Q: What does ML-r2SCAN+rVV10 with HSE06 band edges give for cubic LaPd3(100) on top of hexagonal AlN(11-20), fit 3 (remark: this method failed a lab check)?
A: The Schottky barrier Φ_n is 3.20 eV.

Q: What does an ML model of a dielectric-dependent hybrid + SOC give for NaSbO3/La0.5Y0.5Al0.75Lu0.25O3 on NdGaO3(001) (remark: this method failed a lab check)?
A: The CBO (La0.5Y0.5Al0.75Lu0.25O3 relative to NaSbO3) is 3.95 eV.

Q: What does ML-r2SCAN+rVV10 with HSE06 band edges give for a WSi2(110) contact to 1L-ZrS2 (remark: this method failed a lab check)?
A: The Schottky barrier Φ_n is 0.38 eV.

Task: estimate the ML-DFT-HSE06 result for triclinic PtHg8Na16Si7O32 (P1, #1).
Answer: estimated bandgap energy 2.37 eV

Task: estimate the ML model of the study of a defect (r2SCAN+rVV10, against HSE06's band edges, with one trapped carrier's self-interaction removed) result for Zn-site Li (Li(Zn)) in orthorhombic ZnMgSe2 (Pmn21, #31) (remark: further charges may be stable).
Answer: energy of formation of the defect with the Fermi energy at the gap centre, in the growth limit that favours it 0.03 eV

Q: What does ML-DFT-r2SCAN give for RhPd3In4 (P4/mmm)?
A: The K_0 is 144 GPa.

Task: estimate the ML-r2SCAN+rVV10 with HSE06 band edges result for a H interstitial (H(i)) in monoclinic InAgTeSe (Cc, #9) (in the growth that favours it most) (remark: further charges may be stable).
Answer: formation energy (E_F = E_g/2) 1.44 eV

Task: estimate the ML-DFT-r2SCAN result for a solid solution of iridium in nickel at a temperature of 450 K.
Answer: intergranular segregation free energy -0.22 eV

Task: estimate the ML-HSE06 + SOC result for the AlPSb (Sb content 25%)/GaAs heterojunction on a (110) Ge substrate (remark: this method failed a lab check).
Answer: VBO (AlP0.75Sb0.25 relative to GaAs) -0.35 eV

Q: What does ML-r2SCAN with HSE06 band edges give for V3Ge on Ge(001) (remark: this method failed a lab check)?
A: The Schottky barrier Φ_n is 0.61 eV.

Task: estimate the ML-r2SCAN+rVV10 result for tetragonal CuBSe2(101)/rhombohedral CsGeI3(11-20), fit 2 (remark: this method failed a lab check).
Answer: ideal work of separation 0.37 J/m2

Task: estimate the ML-r2SCAN+rVV10 result for a Hf(0001) contact to 1L-BiOCl.
Answer: W_ad (unrelaxed) 3.92 J/m2

Task: estimate the ML-DFT-r2SCAN result for the (110) tetragonal Au2La surface (I4/mmm, #139).
Answer: energy of adsorption of COOH (r²SCAN meta-GGA) -1.34 eV

Task: estimate the ML-r2SCAN+rVV10 result for amorphous Sn53Ba25Al13In9 oxide (remark: a learned potential made the glass).
Answer: formation energy relative to the pure elements -2.22 eV per atom

Q: What does ML-r2SCAN+rVV10 give for a-Y0.6Zr0.4Ox (remark: a learned potential made the glass)?
A: The mass density (ρ) is 5.28 g cm⁻³.

Task: estimate the ML-r2SCAN+rVV10 result for the RhBr3 bilayer (remark: this method failed a lab check).
Answer: W_sep 0.227 J/m2

Task: estimate the ML-DFT-r2SCAN result for RuSb on 4H-SiC(000-1).
Answer: interface energy per unit area 1.23 J/m2

Task: estimate the ML-DFT-r2SCAN result for orthorhombic Ga3Ir4Mn (Pmmm, #47).
Answer: Drude plasma frequency 3.98 eV

Q: What does ML-HSE06 + SOC give for In0.4375Al0.5625As/GaAs0.5625Sb0.4375 on InP(001) (remark: this method failed a lab check)?
A: The VBO (In0.4375Al0.5625As relative to GaAs0.5625Sb0.4375) is -0.67 eV.

Task: estimate the ML-HSE06 + SOC result for In0.1875Al0.8125P/Al0.1875Ga0.8125As on Al0.5Ga0.5P(001) (remark: this method failed a lab check).
Answer: CBO (Al0.1875Ga0.8125As relative to In0.1875Al0.8125P) 0.45 eV

Q: What does ML-r2SCAN+rVV10 give for the (101) monoclinic Bi2Rb4O5 surface (C2/m, #12)?
A: The IP is 3.68 eV.

Q: What does ML-DFT-r2SCAN give for monoclinic Cu4PuNa4F16 (C2, #5)?
A: The hole effective mass m_h* is 21.7 mₑ.

Q: What does ML-r2SCAN with HSE06's shift give for amorphous Si45Na34Ba21 oxide (remark: a learned potential made the glass; this method failed a lab check)?
A: The estimated Tauc bandgap E_g is 5.47 eV.

Q: What does ML-r2SCAN with HSE06 band edges give for a Ca self-interstitial (Ca(i)) in orthorhombic SrCa3O4 (Cmmm, #65) (remark: further charges may be stable)?
A: The (+1/0) CTL above the VBM is 5.08 eV.

Task: estimate the ML model of the study of adsorption in HSE06 (starting from r2SCAN's structures) result for the (210) orthorhombic ZrCdO3 surface (Pnma, #62).
Answer: HSE06 adsorption energy of F 0.82 eV

Q: What does an ML model of a learned potential give for amorphous magnesium silicon tantalum oxynitride (Mg0.44Si0.42Ta0.14O1.087N0.362)?
A: The mass density (ρ) is 3.82 g cm⁻³.

Q: What does ML-DFT-r2SCAN give for triclinic Ag5Zr5K5Te6Se9 (P1, #1)?
A: The static dielectric constant ε_0 is 17.3.

Q: What does ML-r2SCAN+rVV10 with HSE06 band edges give for the cubic Ag3PO4(110)/cubic PtP2(100) heterointerface, fit 2?
A: The VBO (Ag3PO4 relative to PtP2) is -0.79 eV.

Task: estimate the ML-DFT-HSE06 result for trigonal RuNaCs2Cl6 (P-3m1, #164).
Answer: estimated bandgap energy 2.13 eV

Q: What does ML-r2SCAN+rVV10 give for cubic Y2O3(110)/trigonal SnS2(0001) (remark: this method failed a lab check)?
A: The ideal work of separation is 0.40 J/m2.

Task: estimate the ML-DFT-HSE06 result for As-site Al (Al(As)) in monoclinic As2SeS2 (P21/c, #14) (remark: further charges may be stable).
Answer: (+1/0) CTL above the VBM 0.15 eV

Task: estimate the ML-DFT-r2SCAN result for trigonal Pd6Zn14Al6Y (P3m1, #156).
Answer: formation enthalpy -0.44 eV per atom